A fitted model's guesses for known or invented materials (not calculations)

According to ML-DFT-r2SCAN, Mg3Tl2Zn4Ni12P3 [Amm2] has a phonon-limited resistivity at 300 K of 27.5 μΩ cm.
At the ML-DFT-PBEsol level, Cu2P3O9 [Cmcm] shows a phonon-limited resistivity at 300 K of 95 μΩ cm.
According to ML-PBEsol+SOC, Cs2In7 [Fmm2] has a phonon-limited resistivity at 300 K of 87 μΩ cm.
At the ML-DFT-r2SCAN level, Zr2CuN4 [Cmcm] shows a phonon-limited resistivity at 300 K of 74 μΩ cm.
At the ML-DFT-r2SCAN level, Y4PdGa12 [Im-3m] shows a phonon-limited resistivity at 300 K of 26.2 μΩ cm.
At the ML-DFT-r2SCAN level, LiPd2Ag2 [R-3m] shows a phonon-limited resistivity at 300 K of 3.93 μΩ cm.
At the ML-DFT-r2SCAN level, PdBiTe [P-1] shows a phonon-limited resistivity at 300 K of 44.4 μΩ cm.
At the ML-DFT-r2SCAN level, HfZr2Co [Cmcm] shows a phonon-limited resistivity at 300 K of 97 μΩ cm.